Surrogate-model predictions

pyrochlore Bi<sub>2</sub>Ru<sub>2</sub>O<sub>7</sub>(111) grown on hexagonal Zn(0001); ML-estimated r2SCAN+rVV10; work of separation 1.46 J/m^2
Pm-3m HoTl(111) on I4/mmm Na2HgO2(110); ML-estimated r2SCAN+rVV10 (remark: this method failed a lab check: work of separation); work of separation 1.72 J/m^2
cubic RbCl(100) grown on cubic C(100); ML-estimated r2SCAN+rVV10; work of separation 0.33 J/m^2
I4/mcm Ta2Ni(110) on Pm-3m CsCl(100); ML-estimated r2SCAN+rVV10 (remark: this method failed a lab check: work of separation); work of separation 0.97 J/m^2
trigonal Ti<sub>2</sub>O(10-10) grown on cubic AlP(111)B; ML-estimated r2SCAN+rVV10 (remark: this method failed a lab check: work of separation); work of separation 3.4 J/m^2
P-421c Pd4S(001) on Pbca HfO2(010); ML-estimated r2SCAN+rVV10 (remark: this method failed a lab check: work of separation); work of separation 1.67 J/m^2
Pm-3m SrTiO3(100) on F-43m BeTe(110); ML-estimated r2SCAN+rVV10; work of separation 0.49 J/m^2
H-phase Ti<sub>2</sub>AlN(0001) grown on hexagonal YCu<sub>5</sub>(0001); ML-estimated r2SCAN+rVV10; work of separation 4.56 J/m^2
trigonal Ti<sub>3</sub>O(0001) grown on tetragonal MgH<sub>2</sub>(101); ML-estimated r2SCAN+rVV10 (remark: this method failed a lab check: work of separation); work of separation 2.53 J/m^2
hexagonal PtSb(10-10) grown on tetragonal AgInS<sub>2</sub>(110); ML-estimated r2SCAN+rVV10 (remark: this method failed a lab check: work of separation); work of separation 0.96 J/m^2
Mn5Si3-structured Ti<sub>5</sub>Si<sub>3</sub>(10−10)/Re(0001) interface; ML-estimated r2SCAN+rVV10 (remark: this method has passed no lab check, and failed one on pairs that react); work of separation 5.03 J/m^2
cubic YZn(110) grown on rhombohedral BaTiF<sub>6</sub>(10-10); ML-estimated r2SCAN+rVV10 (remark: this method failed a lab check: work of separation); work of separation 1.01 J/m^2
P6/mmm TaB2(10-11) on Fm-3m RbI(110); ML-estimated r2SCAN+rVV10 (remark: this method failed a lab check: work of separation); work of separation 0.46 J/m^2
rhombohedral As(0001) grown on hexagonal V<sub>2</sub>AlC(10-10); ML-estimated r2SCAN+rVV10; work of separation 1.01 J/m^2
hexagonal Ru(10-10) grown on rhombohedral Ca<sub>2</sub>AsI(0001); ML-estimated r2SCAN+rVV10 (remark: this method failed a lab check: work of separation); work of separation 0.77 J/m^2
body-centered cubic K(100) grown on cubic TiIr<sub>3</sub>(100); ML-estimated r2SCAN+rVV10; work of separation 1.55 J/m^2
C49 HfGe<sub>2</sub>(021) grown on face-centered cubic Ag(111); ML-estimated r2SCAN+rVV10; work of separation 1.8 J/m^2
Pm-3m HoMg(110) on Fm-3m YP(100); ML-estimated r2SCAN+rVV10; work of separation 1.49 J/m^2
full-Heusler Co<sub>2</sub>FeAl(110) grown on cubic TmAu(110); ML-estimated r2SCAN+rVV10; work of separation 3.06 J/m^2
hexagonal Dy(10-10) grown on tetragonal Ba<sub>2</sub>SnO<sub>4</sub>(001); ML-estimated r2SCAN+rVV10 (remark: this method failed a lab check: work of separation); work of separation 1.42 J/m^2
hexagonal Ru(0001) grown on hexagonal Mg(0001); ML-estimated r2SCAN+rVV10; work of separation 3.03 J/m^2
Zr-terminated aluminium diboride-structured ZrB<sub>2</sub>(0001)/Zn(0001) interface; ML-estimated r2SCAN+rVV10 (remark: this method has passed no lab check, and failed one on pairs that react); work of separation 3.2 J/m^2
cubic YP(100) grown on bct In(101); ML-estimated r2SCAN+rVV10; work of separation 0.89 J/m^2
P-62m Pd2Ge(10-10) on P4/mmm NbRu(111); ML-estimated r2SCAN+rVV10; work of separation 3.87 J/m^2